FrCs2Pb3Br9 (Amm2) by ML-r2SCAN+rVV10 -> electron effective mass 0.31 mₑ
Ba2MgWO6 (Fm-3m), Fe on Mg's site by ML-DFT-HSE06 (remark: further charges may be stable) -> (+1/0) thermodynamic transition level above the valence band edge 2.86 eV
35.5Nb2O5·58.2TeO2·6.4Ta2O5 glass by ML-DFT-r2SCAN (remark: a learned potential made the glass) -> zero-frequency dielectric constant 25.1
a-HfSiO4 with a crystalline V3WN4 metal gate by ML-DFT-r2SCAN (remark: a learned potential made the glass) -> unrelaxed work of separation 1.09 J m⁻²
Sm2Zn17 (P63/mmc) by ML-DFT-r2SCAN -> unscreened plasma frequency 3.96 eV
Cu2ReAl3 (P63/mmc), (21-30) surface by ML-r2SCAN+rVV10 -> E_vac − E_F 4.46 eV
AgCdTeCl(11-22) surface (P3m1) by ML-r2SCAN+rVV10 -> surface energy 0.31 J m⁻²
CaScHfN3 (P3112) by ML-DFT-r2SCAN -> bulk modulus B 186 GPa